Q: What does ML-r²SCAN and HSE06 give for AgRu(CrO4)2 (space group C2/m, #12)?
A: The electronic contribution to the dielectric constant is 6.53.

Task: estimate the ML model of a dielectric-dependent hybrid+SOC result for the KSbO3–Ba0.5Sr0.5TiO3 heterointerface grown on BaSnO3(001) (remark: this method failed a lab check).
Answer: ΔEv (KSbO3 relative to Ba0.5Sr0.5TiO3) -0.44 eV